Rough figures, taken from calculations and perturbed at random

| formula | symmetry | case | theory | remark | result |
|---|---|---|---|---|---|
| diamond cubic elemental silicon | - | pair made of a carbon substitutional and a bismuth substitutional (C(Si)–Bi(Si)) | approximate HSE06 | - | binding energy of the complex for (Bi(Si)–C(Si))^-1 formed from Bi(Si)^0 + C(Si)^0 + e⁻ (energy released on pairing) 0.46 eV |
| HfZrO4 | Pc | C on O's site next to Y on Zr's site, an ordered alloy | approximate HSE06 | C_O–Y_Zr(+5) has rearranged away from the named sites; C_O–Y_Zr(+5) may not be converged; the host may rearrange around C_O(+6); C_O(+6) may not be converged; the host may rearrange around Y_Zr(+1) | binding energy of the complex for Fermi level at the host's own trapped hole's level (energy released on pairing) 0.42 eV |
| m-zirconium oxide | - | pair made of strontium on the zirconium site and nitrogen on the oxygen site (Sr(Zr)–N(O)) | approximate HSE06 | N_O–Sr_Zr(0) has rearranged away from the named sites; the host may rearrange around N_O–Sr_Zr(0); the host may rearrange around Sr_Zr(0) | binding energy of the complex for neutral defects (energy released on pairing) 2.95 eV |
| monoclinic HfO2 | P21/c | S on O's site next to a vacancy of O | approximate HSE06 | S_O–v_O(+6) is lower with its parts further apart; S_O–v_O(+6) has rearranged away from the named sites; S_O–v_O(+6) may not be converged; the host may rearrange around S_O–v_O(+6); a level of S_O–v_O may be missing | binding energy of the complex for (S(O)–v(O))^+6 formed from S(O)^+4 + v(O)^+2 (energy released on pairing) -1.2 eV |
| α-aluminium oxide | R-3c | pair made of magnesium on the aluminum site and carbon on the oxygen site (Mg(Al)–C(O)) | approximate HSE06 | - | binding energy of the complex for (C(O)–Mg(Al))^+2 formed from C(O)^+3 + Mg(Al)^-1 (energy released on pairing) 1.38 eV |
| wurtzite gallium mononitride | - | pair made of a gallium vacancy defect and indium on the gallium site (v(Ga)–In(Ga)) | approximate HSE06 | In_Ga–v_Ga can rearrange into a lower defect | binding energy of the complex for (In(Ga)–v(Ga))^-3 formed from In(Ga)^0 + v(Ga)^-3 (energy released on pairing) 0.28 eV |